Estimates for ideal, clean interfaces

Pt2Si3(0001)/tantalum(100) / ML-estimated r2SCAN+rVV10 / work of separation per unit area 4.41 J/m^2
interface between aluminum(001) and Si-terminated trimolybdenum silicide (110) / ML-estimated r2SCAN+rVV10 (remark: this method has passed no lab check, and failed one on pairs that react) / interface separation energy 2.45 J/m^2
Rb2HgO2(101)/magnesium iodide (01-11) / ML-estimated r2SCAN+rVV10 / work of separation per unit area 0.97 J/m^2
copper cadmium germanium sulfide (010)/lithium nitride (11-20) / ML-estimated r2SCAN+rVV10 / work of separation per unit area 1.57 J/m^2
lead fluoride (110)/gold(III) oxide (110) / ML-estimated r2SCAN+rVV10 / work of separation per unit area 0.82 J/m^2
magnesium hydride (110)/potassium tetrachloroplatinate (100) / ML-estimated r2SCAN+rVV10 / work of separation per unit area 0.13 J/m^2
scandium trialuminide (100)/NdGa2(10-12) / ML-estimated r2SCAN+rVV10 / work of separation per unit area 2.35 J/m^2
palladium(110)/titanium digermanide (111) / ML-estimated r2SCAN+rVV10 / work of separation per unit area 4.03 J/m^2
LaPb3(110)/niobium phosphide (001) / ML-estimated r2SCAN+rVV10 / work of separation per unit area 2.62 J/m^2
cadmium(0001)/cobalt monoboride (210) / ML-estimated r2SCAN+rVV10 / work of separation per unit area 1.85 J/m^2
ditungsten carbide (010)/aluminum diboride (0001) / ML-estimated r2SCAN+rVV10 / work of separation per unit area 4.34 J/m^2
Nb3Pt(100)/Sr3As4(110) / ML-estimated r2SCAN+rVV10 (remark: this method failed a lab check: work of separation) / work of separation per unit area 2.78 J/m^2
MgAg(110)/lanthanum monoselenide (100) / ML-estimated r2SCAN+rVV10 / work of separation per unit area 1.04 J/m^2
P21/c Ca3WO6(10-1) on P-4m2 Ga2AsP(100) [zincblende (110)] / ML-estimated r2SCAN+rVV10 / work of separation per unit area 1.22 J/m^2
CuPd(110) on V-ended V3Si(001) (A15 structure) / ML-estimated r2SCAN+rVV10 (remark: this method has passed no lab check, and failed one on pairs that react) / interface separation energy 3.87 J/m^2
Al(001) on B-ended ScB2(0001) (aluminium diboride structure) / ML-estimated r2SCAN+rVV10 (remark: this method has passed no lab check, and failed one on pairs that react) / interface separation energy 3.94 J/m^2
CuAu(101) on MgWO4(−111) (wolframite structure) / ML-estimated r2SCAN+rVV10 (remark: this method failed a lab check: a work of adhesion's change between two substrates) / interface separation energy 0.6 J/m^2
sodium sulfide (111)/praseodymium bromide (10-10) / ML-estimated r2SCAN+rVV10 / work of separation per unit area 0.24 J/m^2
tantalum diantimonide (20-1)/gallium antimonide (110) / ML-estimated r2SCAN+rVV10 (remark: this method failed a lab check: work of separation) / work of separation per unit area 0.71 J/m^2
molybdenum mononitride (11-20)/NbPd3(112) / ML-estimated r2SCAN+rVV10 / work of separation per unit area 4.05 J/m^2
silver indium sulfide (110)/BST50(100) [perovskite (110)] / ML-estimated r2SCAN+rVV10 / work of separation per unit area 0.79 J/m^2
copper dialuminide (110)/silver(111) / ML-estimated r2SCAN+rVV10 / work of separation per unit area 2.28 J/m^2
dihafnium silicide (001)/CuAu(001) / ML-estimated r2SCAN+rVV10 / work of separation per unit area 4.44 J/m^2
lutetium monosulfide (100)/zirconium disilicide (010) / ML-estimated r2SCAN+rVV10 / work of separation per unit area 3.43 J/m^2
F-43m SiGe(110) on R-3m NaYS2(10-14) / ML-estimated r2SCAN+rVV10 / work of separation per unit area 0.65 J/m^2
zinc oxide (10-10)/La2GeI2(0001) / ML-estimated r2SCAN+rVV10 / work of separation per unit area 0.34 J/m^2
interface between hafnium(0001) and dititanium nitride (111) / ML-estimated r2SCAN+rVV10 (remark: this method has passed no lab check, and failed one on pairs that react) / interface separation energy 3.63 J/m^2
I4/mcm W2B(211) on Pm-3m BaNbO3(100) / ML-estimated r2SCAN+rVV10 / work of separation per unit area 2.66 J/m^2
gallium(100)/PtSn(10-11) / ML-estimated r2SCAN+rVV10 / work of separation per unit area 2.48 J/m^2
Ti3AlN(100)/strontium fluoride (111) / ML-estimated r2SCAN+rVV10 (remark: this method failed a lab check: work of separation) / work of separation per unit area 0.64 J/m^2
PdCu3(100)/titanium trialuminide (001) / ML-estimated r2SCAN+rVV10 / work of separation per unit area 4.7 J/m^2
R-3m Bi(0001) on Pnnm OsP2(010) / ML-estimated r2SCAN+rVV10 (remark: this method failed a lab check: work of separation) / work of separation per unit area 0.8 J/m^2